Formula	Symmetry	Method	Poisson ratio
Ag2Ni3CuSb4	P-4m2	ML-r²SCAN	0.381
O1 Pt1 Sn1	P-1	ML-r2SCAN+rVV10	0.320
Ba1 Gd1 Ge2 Zn2	P63/mmc	ML-r²SCAN	0.206
Cu2 Hg1 Mg1 S4	I-42m	ML-r²SCAN	0.401
NaAgTe6	R-3	ML-r²SCAN	0.300
Ag2 Ca8 Sn1	C2/m	ML-r²SCAN	0.290
La2 Mg1 Mo1 O6	P-1	ML-r2SCAN+U	0.322
Nd3EuP8Pd8	P3221	ML-r²SCAN	0.334
Cr1 O8 P2 Rh1	P21/m	ML-r2SCAN+U	0.204
Al2 Ti5 V1	P-4m2	ML-r²SCAN	0.276
CeRuZn	C2/m	ML-r²SCAN	0.345
Ga2 Ni1 Pt1 Sr1	P-3m1	ML-r²SCAN	0.349